Estimates only: a machine-learned model predicted what each named method would give, and no value below is a calculation or measurement. Some random noise has been added.

In this work, the bulk-to-interface transfer energy (dopant energy at the best interface site minus that in the semiconductor) for an extra Ag atom between lattice sites sitting between the PtGe2 film and the Ge(111) surface (remark: an idealized interface) at the ML-predicted DFT (r2SCAN) level is -2.0 eV.
Applied to interstitial Zn at the buried interface of Ag-covered Si(110) (remark: an idealized interface), ML-predicted DFT (r2SCAN) gives the segregation energy as about -2.2 eV.
Entry for an interface between WGe2 (MoSi2 type) and Si(111) containing N occupying one Si site (remark: an idealized interface): ML-predicted DFT (r2SCAN) segregation energy (final minus initial energy as the dopant leaves the semiconductor interior for the best interface site) = -1.6 eV.
Our ML-predicted DFT (r2SCAN) estimate of the energy of segregation (dopant at the optimal interface site minus dopant in the semiconductor) for one Ru atom in an interstitial position at the interface between a-Y2Zr2O7 and Si3Ge(001) (remark: an idealized interface; a learned potential made the glass) is -0.1 eV.
For reference, the ML-predicted DFT (r2SCAN) interfacial segregation energy (energy at the preferred interface site, taking the semiconductor interior as zero) for the a-ErLaO3/Si(001) interface with the Pd interstitial (remark: an idealized interface; a learned potential made the glass) is about -0.14 eV.
ML-predicted DFT (r2SCAN) puts the dopant segregation energy for an interstitial S atom placed at the Hf2Cu-on-Si(001) interface (remark: an idealized interface) at -1.86 eV.
For a system consisting of the Al/Si(110) interface with substitutional B (remark: an idealized interface), the ML-predicted DFT (r2SCAN) interfacial dopant segregation energy is -0.8 eV.
With exchange and correlation described by ML-predicted DFT (r2SCAN), the segregation energy for an interstitial Ta atom at the plane of contact between Lu and Si(110) (remark: an idealized interface) is -3.7 eV.
In the ML-predicted DFT (r2SCAN) description of the C_Si substitutional defect at the interface that SiGe(110) forms with Pt (fcc) (remark: an idealized interface), the bulk-to-interface transfer energy (dopant energy at the best interface site minus that in the semiconductor) is -0.1 eV.
The ML-predicted DFT (r2SCAN) prediction for the bulk-to-interface transfer energy (dopant energy at the best interface site minus that in the semiconductor) of interstitial Na placed at the V3Si-on-SiGe(110) interface (remark: an idealized interface) is -2.2 eV.
Modelling Al substituting for Si in the interfacial region of ZrMo2 (relaxed from COD 1522745)/Si(111) (remark: an idealized interface) with ML-predicted DFT (r2SCAN), one finds that the solute segregation energy (energy with the dopant at its preferred interface site less that with it in the semiconductor) is -1.5 eV.
Estimated segregation energy (energy change on moving the dopant from inside the semiconductor to its most stable interface site) for a single Ag interstitial at the Si(110) face beneath a layer of Ca (remark: an idealized interface) (ML-predicted DFT (r2SCAN)): about -3.15 eV.
The table lists the ML-predicted DFT (r2SCAN) interfacial dopant segregation energy for the Cu interstitial at an interface site in the Zn/Si(001) stack (remark: an idealized interface) as -1.53 eV.
The short answer is that the ML-predicted DFT (r2SCAN) interfacial dopant segregation energy for the Zn interstitial located at the Si(110)/PtSn4 boundary (remark: an idealized interface) is about -1.89 eV.
Our ML-predicted DFT (r2SCAN) estimate of the interface segregation energy (referenced to the dopant inside the semiconductor, negative if the best interface site attracts it) for F at an interstitial site at the buried interface of ErSi-covered Ge(001) (remark: an idealized interface) is -2.5 eV.
Checked the ML-predicted DFT (r2SCAN) best-site segregation energy for the As_Si substitutional defect at the interface that SiGe(110) forms with Mo3Ge (remark: an idealized interface) and got -1.1 eV.
